Calculated results with some random noise added

compound	symmetry	case	method	thermodynamic charge transition level (0/-1) from the valence band [eV]
4H-SiC	P63mc	nearest-neighbor pair of sulfur replacing a carbon atom and boron in place of one carbon atom	approximate HSE06	3.37